Estimated by a model fitted to DFT

| Formula | Symmetry | System | Functional | Remark | Result |
|---|---|---|---|---|---|
| monoclinic HfO<sub>2</sub> | #14 | nitrogen-lanthanum pair (N<sub>i</sub>–La<sub>Hf</sub>) | ML-predicted HSE06 | shallow levels aren't counted | (3+/2+) defect level above the top of the valence band 0.31 eV |
| C | Fd-3m | Be on C's site next to Be on C's site | ML-estimated HSE06 | shallow levels aren't counted | (2−/3−) defect level above the top of the valence band 4.95 eV |
| alpha-Al<sub>2</sub>O<sub>3</sub> | - | sodium-molybdenum pair (Na<sub>Al</sub>–Mo<sub>Al</sub>) | ML-predicted HSE06 | shallow levels aren't counted | (1+/0) defect level above the top of the valence band 2.57 eV |
| hexagonal Co | #194 | diffusion of interstitial nitrogen, hcp | estimated r2SCAN | - | migration barrier 1.07 eV |
| sphalerite ZnSe | - | scandium-scandium pair (Sc<sub>Zn</sub>–Sc<sub>Zn</sub>) | estimated HSE06 | shallow levels aren't counted | (2+/1+) defect level above the top of the valence band 2.31 eV |
| bixbyite In<sub>2</sub>O<sub>3</sub> | #206 | hydrogen-arsenic pair (H<sub>i</sub>–As<sub>In</sub>) | ML-predicted HSE06 | shallow levels aren't counted | (3+/1+) defect level above the top of the valence band 1.78 eV |
| cubic Sc2O3 | Ia-3 | N on O's site next to interstitial Fe | estimated HSE06 | shallow levels aren't counted | (7+/5+) defect level above the top of the valence band 0.62 eV |
| ZrSiO4 | I41/amd | As migration by the interstitial mechanism, zircon-type, charge -1 | surrogate r2SCAN | - | migration barrier 0.55 eV |
| 3C-SiC | #216 | chromium-carbon pair (Cr<sub>C</sub>–C<sub>Si</sub>) | ML-estimated HSE06 | shallow levels aren't counted | (1+/0) defect level above the top of the valence band 1.53 eV |
| wurtzite ZnO | #186 | lithium-chromium pair (Li<sub>i</sub>–Cr<sub>i</sub>) | estimated HSE06 | shallow levels aren't counted | (2+/1+) defect level above the top of the valence band 1.8 eV |
| zincblende InP | #216 | sodium-phosphorus pair (Na<sub>i</sub>–P<sub>In</sub>) | ML-predicted HSE06 | shallow levels aren't counted | (2+/1+) defect level above the top of the valence band 0.51 eV |
| monoclinic ZnGaInO<sub>4</sub> | #10 | phosphorus-sodium pair (P<sub>Ga</sub>–Na<sub>Ga</sub>), atomically ordered alloy | ML-HSE06 | shallow levels aren't counted | (1+/0) defect level below the bottom of the conduction band 2.47 eV |
| MgO | Fm-3m | Cl migration by the vacancy mechanism, rock-salt, on O's site, paired with a vacancy of O, charge +3 | ML-predicted r2SCAN | - | migration barrier 2.23 eV |
| B3 AlAs | - | titanium-carbon pair (Ti<sub>Al</sub>–C<sub>As</sub>) | ML-predicted HSE06 | - | association energy (> 0 is attractive) for (C<sub>As</sub>–Ti<sub>Al</sub>)<sup>0</sup> formed from C<sub>As</sub><sup>1-</sup> + Ti<sub>Al</sub><sup>1+</sup> 0.47 eV |
| 2H-MoS<sub>2</sub> | - | zirconium-calcium pair (Zr<sub>Mo</sub>–Ca<sub>Mo</sub>) | surrogate HSE06 | shallow levels aren't counted | (2−/3−) defect level below the bottom of the conduction band 0.25 eV |
| A-type La<sub>2</sub>O<sub>3</sub> | - | copper-phosphorus pair (Cu<sub>i</sub>–P<sub>O</sub>) | estimated HSE06 | - | association energy (> 0 is attractive) for (P<sub>O</sub>–Cu<sub>i</sub>)<sup>8+</sup> formed from P<sub>O</sub><sup>7+</sup> + Cu<sub>i</sub><sup>1+</sup> -0.26 eV |
| monoclinic ZrO<sub>2</sub> | - | nickel-fluorine pair (Ni<sub>i</sub>–F<sub>O</sub>) | ML-HSE06 | - | association energy (> 0 is attractive) for neutral pair from neutral constituents 0.53 eV |
| wurtzite AlN | - | lithium-scandium pair (Li<sub>i</sub>–Sc<sub>Al</sub>) | estimated HSE06 | - | association energy (> 0 is attractive) for (Sc<sub>Al</sub>–Li<sub>i</sub>)<sup>1+</sup> formed from Sc<sub>Al</sub><sup>0</sup> + Li<sub>i</sub><sup>1+</sup> 0.18 eV |
| cubic Y<sub>2</sub>O<sub>3</sub> | #206 | diffusion of interstitial tungsten, bixbyite, q=+4 | surrogate r2SCAN | - | migration barrier 2.23 eV |
| hexagonal Si<sub>3</sub>N<sub>4</sub> | #176 | diffusion of interstitial niobium, β-phase, q=+2 | surrogate HSE06 | - | migration barrier 0.73 eV |
| diamond cubic Si | Fd-3m | N on Si's site next to Ti on Si's site | ML-predicted HSE06 | - | association energy (> 0 is attractive) for (N<sub>Si</sub>–Ti<sub>Si</sub>)<sup>1-</sup> formed from N<sub>Si</sub><sup>1-</sup> + Ti<sub>Si</sub><sup>0</sup> 1.17 eV |
| beta-Ga<sub>2</sub>O<sub>3</sub> | - | lithium-yttrium pair (Li<sub>i</sub>–Y<sub>Ga</sub>) | ML-HSE06 | - | association energy (> 0 is attractive) for (Y<sub>Ga</sub>–Li<sub>i</sub>)<sup>1+</sup> formed from Y<sub>Ga</sub><sup>0</sup> + Li<sub>i</sub><sup>1+</sup> 0.07 eV |
| rutile SnO2 | P42/mnm | Br on O's site next to P on O's site | estimated HSE06 | - | association energy (> 0 is attractive) for (Br<sub>O</sub>–P<sub>O</sub>)<sup>2+</sup> formed from Br<sub>O</sub><sup>1+</sup> + P<sub>O</sub><sup>1+</sup> 0.21 eV |
| antiferrodistortive TiSrO<sub>3</sub> | - | nitrogen-nitrogen pair (N<sub>i</sub>–N<sub>O</sub>) | surrogate HSE06 | - | association energy (> 0 is attractive) for neutral pair from neutral constituents 1.02 eV |
| α-quartz GeO<sub>2</sub> | - | vacancy-lithium pair (V<sub>O</sub>–Li<sub>Ge</sub>) | surrogate HSE06 | - | association energy (> 0 is attractive) for (Li<sub>Ge</sub>–V<sub>O</sub>)<sup>3-</sup> formed from Li<sub>Ge</sub><sup>3-</sup> + V<sub>O</sub><sup>0</sup> 0.89 eV |
| wurtzite GaN | - | tantalum-manganese pair (Ta<sub>Ga</sub>–Mn<sub>Ga</sub>) | surrogate HSE06 | - | association energy (> 0 is attractive) for (Mn<sub>Ga</sub>–Ta<sub>Ga</sub>)<sup>0</sup> formed from Mn<sub>Ga</sub><sup>1-</sup> + Ta<sub>Ga</sub><sup>1+</sup> 0.89 eV |
| hexagonal BeO | #186 | diffusion of interstitial vanadium, wurtzite, q=+1 | surrogate HSE06 | - | migration barrier 1.65 eV |
| monoclinic ZrHfO<sub>4</sub> | #7 | tungsten-rhenium pair (W<sub>Zr</sub>–Re<sub>Hf</sub>), atomically ordered alloy | surrogate HSE06 | - | association energy (> 0 is attractive) for neutral pair from neutral constituents 0.3 eV |